Properties predicted by machine learning for real and hypothetical materials.

| Compound | Symmetry | Functional | Result |
|---|---|---|---|
| monoclinic Ag2YGeSe4 | Cm, #8 | ML-r2SCAN | free-carrier plasma frequency 2.4 eV |
| Nb6InAl | P4/mmm | ML-r2SCAN | free-carrier plasma frequency 3.9 eV |
| orthorhombic Sn3InMg2 | Cmmm, #65 | ML-r2SCAN | free-carrier plasma frequency 8.2 eV |
| cubic W2VTi | Fm-3m, #225 | ML-r2SCAN, from the Fermi surface | directionally averaged Drude plasma energy 6.8 eV |
| tetragonal Ba9Ir4In11 | I41/amd, #141 | ML-r2SCAN | free-carrier plasma frequency 1.6 eV |
| triclinic Au2ZrSc2 | P1, #1 | ML-r2SCAN | free-carrier plasma frequency 2.1 eV |
| orthorhombic W3TcNb3 | Imma, #74 | ML-r2SCAN | free-carrier plasma frequency 6.0 eV |
| cubic InFe4Sc | F-43m, #216 | ML-r2SCAN | free-carrier plasma frequency 3.3 eV |
| tetragonal MgU3Zn2Si6Ag3 | I-4m2, #119 | ML-r2SCAN | free-carrier plasma frequency 1.8 eV |
| TbPdSi3 | R3m | ML-r2SCAN | Drude plasma frequency calculated with r2SCAN 4.5 eV |
| trigonal AgSb3Te2 | P-3m1, #164 | ML-r2SCAN+rVV10 | free-carrier plasma frequency 4.6 eV |
| hexagonal In3Rh2Ca3 | P-62m, #189 | ML-r2SCAN | free-carrier plasma frequency 4.4 eV |
| orthorhombic CuGeCoTe3 | Imm2, #44 | ML-r2SCAN+rVV10 | free-carrier plasma frequency 2.1 eV |
| orthorhombic Zn2Pt2Sr5 | Cmce, #64 | ML-r2SCAN | free-carrier plasma frequency 2.2 eV |
| trigonal MgCa6Sr2 | P-3m1, #164 | ML-r2SCAN | free-carrier plasma frequency 2.9 eV |
| orthorhombic Y2AlGe9Pd12F6 | Cmcm, #63 | ML-r2SCAN | free-carrier plasma frequency 2.8 eV |
| triclinic Au6NiCoLa8 | P-1, #2 | ML-r2SCAN | free-carrier plasma frequency 2.6 eV |
| hexagonal Co3W2Si | P63/mmc, #194 | ML-r2SCAN | free-carrier plasma frequency 3.0 eV |
| tetragonal Ru5Re4Al | P4/mmm, #123 | ML-r2SCAN | free-carrier plasma frequency 5.6 eV |
| hexagonal Rh2SnNiAl5Y8 | P-6m2, #187 | ML-r2SCAN | free-carrier plasma frequency 2.5 eV |
| HoRh2 | Fd-3m | ML-r2SCAN | free-carrier plasma frequency 3.7 eV |
| monoclinic Zr2V2C3 | C2/m, #12 | ML-r2SCAN | free-carrier plasma frequency 3.3 eV |
| orthorhombic Au2P5Ge | Pbam, #55 | ML-r2SCAN | free-carrier plasma frequency 3.0 eV |
| monoclinic BaGa2Ru2Y2 | C2/m, #12 | ML-r2SCAN | free-carrier plasma frequency 2.7 eV |